Estimated by a model fitted to DFT

Pnma CaZrO3(001) on Fd-3m ZnAl2O4(110) was studied in estimated r2SCAN+rVV10, where its W_sep equals 2.87 J/m2.
Cmcm NbB(111) on Fm-3m Pt(111) was studied in estimated r2SCAN+rVV10, where its W_sep equals 4.98 J/m2.
Within estimated r2SCAN+rVV10, P6_3/mmc Al5C3N (0001) with an I4_1/amd ScPO4 (100) overlayer is found to have a W_sep of 0.94 J/m2.
Within estimated r2SCAN+rVV10, Pm-3m TmTl(110) on Fm-3m RbBr(100) (remark: this method failed a lab check: work of separation) is found to have a W_sep of 0.44 J/m2.
Pnma PdGe (101) with a Cmcm YSi (001) overlayer was studied in estimated r2SCAN+rVV10, where its W_sep equals 2.12 J/m2.
Within estimated r2SCAN+rVV10, Pm-3m RuAl (100) with a P-3m1 PtTe2 (0001) overlayer is found to have a W_sep of 2.62 J/m2.
Within estimated r2SCAN+rVV10, Cmcm NbB (001) with a Fm-3m Au (110) overlayer is found to have a W_sep of 3.21 J/m2.
Fm-3m BaTe(100) on Immm K2PtS2(001) was studied in estimated r2SCAN+rVV10, where its W_sep equals 0.3 J/m2.
P4/mmm TiAl (110) with a C2/m NbAs2 (001) overlayer was studied in estimated r2SCAN+rVV10, where its W_sep equals 2.9 J/m2.
Fm-3m AgCl (100) with a P-43m Cu3VSe4 (100) overlayer was studied in estimated r2SCAN+rVV10, where its W_sep equals 0.85 J/m2.
I4/mmm SrGa4 (112) with a Fm-3m PtIn2 (110) overlayer was studied in estimated r2SCAN+rVV10, where its W_sep equals 1.56 J/m2.
Within estimated r2SCAN+rVV10, F-43m SiGe (110) with a Fd-3m LaPt2 (110) overlayer (remark: this method failed a lab check: work of separation) is found to have a W_sep of 2.8 J/m2.
P63/mmc Re(0001) on P4/nmm CaHBr(001) was studied in estimated r2SCAN+rVV10 (remark: this method failed a lab check: work of separation), where its W_sep equals 0.32 J/m2.
P6_3mc CdSe (11-20) with a Fd-3m Bi2Sn2O7 (110) overlayer was studied in estimated r2SCAN+rVV10, where its W_sep equals 0.38 J/m2.
P6_3/mmc Ti2GaN (10-11) with a Fm-3m Ag (100) overlayer was studied in estimated r2SCAN+rVV10, where its W_sep equals 2.05 J/m2.
Within estimated r2SCAN+rVV10, Cmcm YGe3 (001) with a P6_3/mmc Nb2AlC (0001) overlayer is found to have a W_sep of 3.77 J/m2.
Fm-3m K2Te (111) with a Pm-3m LaPd3 (111) overlayer was studied in estimated r2SCAN+rVV10 (remark: this method failed a lab check: work of separation), where its W_sep equals 0.86 J/m2.
Within estimated r2SCAN+rVV10, P6_3mc GaN (11-20) with an I4/mcm Ta5Ge3 (101) overlayer (remark: this method failed a lab check: work of separation) is found to have a W_sep of 2.83 J/m2.
Within estimated r2SCAN+rVV10, Cmcm SnSe (010) with a Fd-3m Si (100) overlayer is found to have a W_sep of 1.03 J/m2.
Within estimated r2SCAN+rVV10, a film of Ca (111) on β-YF3-structured YF3 (010) (remark: this method failed a lab check: a work of adhesion's change between two substrates) is found to have a W_sep of 0.57 J/m2.
F-43m CdTe (100) with a P4/mmm TaRu (110) overlayer was studied in estimated r2SCAN+rVV10 (remark: this method failed a lab check: work of separation), where its W_sep equals 2.05 J/m2.
Within estimated r2SCAN+rVV10, P4_2/nmc HgI2 (001) with a F-43m SiC (100) overlayer is found to have a W_sep of 1.94 J/m2.
Within estimated r2SCAN+rVV10, Fm-3m Li2S (111) with an I4/mmm Gd2BiO2 (101) overlayer (remark: this method failed a lab check: work of separation) is found to have a W_sep of 0.79 J/m2.
P6_3/mmc Ti (0001) with a P6_3/mmc Hf (0001) overlayer was studied in estimated r2SCAN+rVV10, where its W_sep equals 4.12 J/m2.